Machine-learning estimates, not calculations

{"formula": "4H-silicon carbide", "sg": "P6₃mc, No. 186", "case": "pair made of substitutional Sb on the C site and substitutional Sc on the Si site", "xc": "ML-HSE06 hybrid DFT", "Eb (energy cost of separating the pair) for neutral pair from neutral constituents [eV]": 3.31}
{"formula": "zinc-blende gallium arsenide", "sg": "F-43m, No. 216", "case": "pair made of substitutional Al on the Ga site and substitutional Sb on the Ga site", "xc": "ML-predicted HSE06 hybrid DFT", "Eb (energy cost of separating the pair) for (Al_Ga-Sb_Ga)⁺² from Al_Ga⁰ + Sb_Ga⁺² [eV]": -0.02}
{"formula": "C", "sg": "Fd-3m", "case": "Sn on C's site next to interstitial Cr", "xc": "estimated HSE06 hybrid DFT", "Eb (energy cost of separating the pair) for (Sn_C-Crᵢ)⁺¹ from Sn_C⁰ + Crᵢ⁺¹ [eV]": 0.69}
{"formula": "alpha-gallium nitride", "case": "pair made of substitutional Ge on the Ga site and O in an interstitial position", "xc": "ML-predicted HSE06 hybrid DFT", "Eb (energy cost of separating the pair) for neutral pair from neutral constituents [eV]": 0.59}
{"formula": "zinc-blende SiGe", "case": "pair made of substitutional Ga on the Ge site and H in an interstitial position, an ordered alloy", "xc": "surrogate HSE06 hybrid DFT", "Eb (energy cost of separating the pair) for (Ga_Ge-Hᵢ)⁰ from Ga_Ge⁻¹ + Hᵢ⁺¹ [eV]": 0.77}
{"formula": "θ-alumina", "sg": "C2/m, No. 12", "case": "pair made of substitutional Si on the Al site and Mn in an interstitial position", "xc": "surrogate HSE06 hybrid DFT", "Eb (energy cost of separating the pair) for (Si_Al-Mnᵢ)⁻¹ from Si_Al⁻¹ + Mnᵢ⁰ [eV]": 1.15}
{"formula": "cuprite (cuprous oxide)", "case": "pair made of substitutional Ca on the Cu site and F in an interstitial position", "xc": "ML-HSE06 hybrid DFT", "Eb (energy cost of separating the pair) for neutral pair from neutral constituents [eV]": 2.96}
{"formula": "rutile tin dioxide", "case": "pair made of substitutional C on the Sn site and Cu in an interstitial position", "xc": "ML-HSE06 hybrid DFT", "Eb (energy cost of separating the pair) for (C_Sn-Cuᵢ)⁰ from C_Sn⁰ + Cuᵢ⁺¹ + e⁻ [eV]": 1.72}
{"formula": "2H-molybdenum disulfide", "sg": "P6₃/mmc, No. 194", "case": "pair made of substitutional As on the S site and substitutional Mg on the Mo site", "xc": "ML-HSE06 hybrid DFT", "Eb (energy cost of separating the pair) for (As_S-Mg_Mo)⁻² from As_S⁻¹ + Mg_Mo⁻¹ [eV]": 0.21}
{"formula": "β-Si3N4", "sg": "P63/m", "case": "Ga on Si's site next to interstitial H", "xc": "surrogate HSE06 hybrid DFT", "Eb (energy cost of separating the pair) for (Ga_Si-Hᵢ)⁰ from Ga_Si⁻¹ + Hᵢ⁺¹ [eV]": 0.97}
{"formula": "alpha-germanium", "case": "pair made of As on a lattice site and Cl in an interstitial position", "xc": "ML-estimated HSE06 hybrid DFT", "Eb (energy cost of separating the pair) for (As_Ge-Clᵢ)⁰ from As_Ge⁺¹ + Clᵢ⁰ + e⁻ [eV]": 0.62}
{"formula": "ZB indium phosphide", "case": "pair made of substitutional N on the P site and substitutional Y on the In site", "xc": "ML-estimated HSE06 hybrid DFT", "Eb (energy cost of separating the pair) for EF at the VBM [eV]": 0.39}
{"formula": "rhombohedral lanthanum aluminate", "sg": "R-3c, No. 167", "case": "pair made of substitutional N on the O site and substitutional P on the O site", "xc": "ML-predicted HSE06 hybrid DFT", "Eb (energy cost of separating the pair) for (N_O-P_O)⁺⁸ from N_O⁺³ + P_O⁺⁵ [eV]": -0.04}
{"formula": "β-gallium oxide", "sg": "C2/m, No. 12", "case": "pair made of substitutional C on the Ga site and substitutional Se on the O site", "xc": "ML-estimated HSE06 hybrid DFT", "Eb (energy cost of separating the pair) for (C_Ga-Se_O)⁺¹ from C_Ga⁺¹ + Se_O⁰ [eV]": 1.14}
{"formula": "hexagonal lanthanum oxide", "case": "pair made of substitutional Ga on the O site and K in an interstitial position", "xc": "ML-estimated HSE06 hybrid DFT", "Eb (energy cost of separating the pair) for (Ga_O-Kᵢ)⁻² from Ga_O⁻³ + Kᵢ⁺¹ [eV]": 0.85}
{"formula": "zinc-blende ZnTe", "case": "pair made of substitutional Ag on the Zn site and substitutional Mn on the Zn site", "xc": "ML-predicted HSE06 hybrid DFT", "Eb (energy cost of separating the pair) for neutral pair from neutral constituents [eV]": 0.31}
{"formula": "rutile titanium dioxide", "case": "pair made of substitutional Nb on the Ti site and substitutional Zn on the Ti site", "xc": "estimated HSE06 hybrid DFT", "Eb (energy cost of separating the pair) for Fermi level at the host's own trapped hole's level [eV]": 0.13}
{"formula": "CuAu-I ordered InGaAs2", "sg": "P-4m2", "case": "C on Ga's site next to Zr on In's site, an ordered alloy", "xc": "ML-HSE06 hybrid DFT", "Eb (energy cost of separating the pair) for (C_Ga-Zr_In)⁺² from C_Ga⁺¹ + Zr_In⁺¹ [eV]": -0.23}
{"formula": "cubic boron nitride (BN)", "sg": "F-43m, No. 216", "case": "pair made of substitutional S on the N site and Na in an interstitial position", "xc": "ML-estimated HSE06 hybrid DFT", "Eb (energy cost of separating the pair) for (S_N-Naᵢ)⁺² from S_N⁺¹ + Naᵢ⁺¹ [eV]": -0.95}
{"formula": "zinc-blende gallium antimonide", "sg": "F-43m, No. 216", "case": "pair made of substitutional Mn on the Ga site and a Sb vacancy", "xc": "ML-estimated HSE06 hybrid DFT", "Eb (energy cost of separating the pair) for (Mn_Ga-V_Sb)⁰ from Mn_Ga⁻¹ + V_Sb⁺¹ [eV]": 0.75}
{"formula": "bixbyite indium oxide", "case": "pair made of substitutional Be on the In site and Mn in an interstitial position", "xc": "estimated HSE06 hybrid DFT", "Eb (energy cost of separating the pair) for (Be_In-Mnᵢ)⁰ from Be_In⁻¹ + Mnᵢ⁺¹ [eV]": 1.49}
{"formula": "sphalerite-type cadmium telluride", "case": "pair made of substitutional Li on the Cd site and substitutional Sr on the Cd site", "xc": "estimated HSE06 hybrid DFT", "Eb (energy cost of separating the pair) for (Li_Cd-Sr_Cd)⁻¹ from Li_Cd⁻¹ + Sr_Cd⁰ [eV]": 0.08}
{"formula": "wurtzite AlN", "sg": "P63mc", "case": "Fe on Al's site next to Si on Al's site", "xc": "ML-predicted HSE06 hybrid DFT", "Eb (energy cost of separating the pair) for (Fe_Al-Si_Al)⁺¹ from Fe_Al⁰ + Si_Al⁺¹ [eV]": 0.04}
{"formula": "c-silicon", "case": "pair made of Au on a lattice site and Cu in an interstitial position", "xc": "ML-HSE06 hybrid DFT", "Eb (energy cost of separating the pair) for neutral pair from neutral constituents [eV]": 1.22}